Estimated by a model fitted to DFT

Ta5B6(010)/Co2MnSi(110) by surrogate r2SCAN+rVV10 => work of separation 4.99 J/m²
HgIn(11-20)/zirconium nitride (100) by surrogate r2SCAN+rVV10 => work of separation 1.32 J/m²
lanthanum(001) on a zirconia(101) (tetragonal zirconia type) substrate by surrogate r2SCAN+rVV10 (remark: this method failed a lab check: a work of adhesion's change between two substrates) => work of separation 1.42 J/m²
P63/mmc Zn(0001) on Pnma Sr2Sn(100) by surrogate r2SCAN+rVV10 (remark: this method failed a lab check: work of separation) => work of separation 1.08 J/m²
tungsten disilicide (101)/barium orthoplumbate (001) by surrogate r2SCAN+rVV10 (remark: this method failed a lab check: work of separation) => work of separation 2.68 J/m²
P63/mmc Er(0001) on F-43m TiNiSn(110) by surrogate r2SCAN+rVV10 (remark: this method failed a lab check: work of separation) => work of separation 3.2 J/m²
HoHg(100)/gallium phosphide (100) by surrogate r2SCAN+rVV10 (remark: this method failed a lab check: work of separation) => work of separation 3.25 J/m²
calcium peroxide (001)/gadolinium niobate (010) by surrogate r2SCAN+rVV10 => work of separation 0.61 J/m²
Zr3AlN(001)/ruthenium diphosphide (001) by surrogate r2SCAN+rVV10 (remark: this method failed a lab check: work of separation) => work of separation 3.48 J/m²
sodium fluoride (100)/lithium hydroxide (001) by surrogate r2SCAN+rVV10 => work of separation 0.37 J/m²
Ni2In3(01-11)/Ag2SiS3(001) by surrogate r2SCAN+rVV10 (remark: this method failed a lab check: work of separation) => work of separation 0.98 J/m²
Nb3Te(111)/magnesium tetraboride (100) by surrogate r2SCAN+rVV10 (remark: this method failed a lab check: work of separation) => work of separation 2.89 J/m²
sodium(110)/LaMg(110) by surrogate r2SCAN+rVV10 => work of separation 0.79 J/m²
titanium monosilicide (210)/hafnium trisulfide (001) by surrogate r2SCAN+rVV10 (remark: this method failed a lab check: work of separation) => work of separation 1 J/m²
P4/mmm NbRu(110) on P42/nmc HgI2(001) by surrogate r2SCAN+rVV10 (remark: this method failed a lab check: work of separation) => work of separation 1.71 J/m²
thallium hexachloroplatinate (110)/lutetium nitride (100) by surrogate r2SCAN+rVV10 => work of separation 0.65 J/m²